Estimated by a model fitted to DFT

| formula | theory | remark | work of separation [J/m2] |
|---|---|---|---|
| NbAu2(10-10) (P6/mmm)/CaZn2P2(10-11) (P-3m1) stack | surrogate r2SCAN+rVV10 | this method failed a lab check: work of separation | 2.36 |
| P63/mmc Hf3Al3C5(0001) on Pnma PrScO3(100) | surrogate r2SCAN+rVV10 | this method failed a lab check: work of separation | 2.2 |
| GeTe(100) (Fm-3m)/Mg2NF(001) (I41/amd) stack | surrogate r2SCAN+rVV10 | - | 1.01 |
| Ru7B3(10-10) (P63mc)/InI(010) (Cmcm) stack | surrogate r2SCAN+rVV10 | this method failed a lab check: work of separation | 1.62 |
| tetragonal zirconia-structured HfO2(001) with an Y(0001) overlayer | surrogate r2SCAN+rVV10 | this method failed a lab check: a work of adhesion's change between two substrates | 2.2 |
| Nb(111) (Im-3m)/TbMg(111) (Pm-3m) stack | surrogate r2SCAN+rVV10 | - | 2.74 |
| Cmcm YGe(010) on Ibam Ti6Ge5(011) | surrogate r2SCAN+rVV10 | - | 2.27 |
| NdGa2(10-11) (P6/mmm)/Na(111) (Im-3m) stack | surrogate r2SCAN+rVV10 | - | 1.07 |
| Ta2C(0001) (P-3m1)/NbIr3(100) (Pm-3m) stack | surrogate r2SCAN+rVV10 | - | 6.97 |
| Bi(0001) (R-3m)/TaIr3(100) (Pm-3m) stack | surrogate r2SCAN+rVV10 | - | 2.62 |
| Im-3m Ta(100) on F-43m ScPtSb(100) | surrogate r2SCAN+rVV10 | this method failed a lab check: work of separation | 2.95 |
| Nb3Te(110) (Pm-3n)/PbTi3O7(100) (P21/m) stack | surrogate r2SCAN+rVV10 | this method failed a lab check: work of separation | 2.3 |